Learned estimates of DFT results for real and hypothetical materials (not first-principles results).

With ML-r²SCAN, we obtain for Cs1 Li2 O4 Re1 (space group I-4) a cohesive energy of 4.8 eV/atom.
With ML-r²SCAN, we obtain for La4ZnBi2S2O8 (space group C2) a highest LO phonon frequency at Γ of 612 cm^-1.
With ML-r²SCAN+rVV10, we obtain for P6/mmm HfB2(0001) on P212121 BaSiO3(001) an interfacial dipole of 3.9 eV.
Calculations on Al3 Cu3 Pd2 (space group C2/m) with ML-r²SCAN yield a R at λ = 550 nm of 51 %.